# Learned estimates of DFT results for possibly hypothetical materials (not simulated directly)

ML-r²SCAN gives the (01-12) surface plane of SbGaTe₂ (R-3m) a surface energy σ of 0.21 J/m².